At the ML-DFT-r2SCAN level, Ga3BeInS7 [P63] (at 300 K) shows a lattice thermal conductivity κ_L for 100 nm grains of 2.3 W m⁻¹ K⁻¹. At the ML-DFT-r2SCAN level, CsAuTeS3 [P2_1/m] (at 300 kelvin) shows a lattice thermal conductivity κ_L for 100 nm grains of 0.8 W m⁻¹ K⁻¹.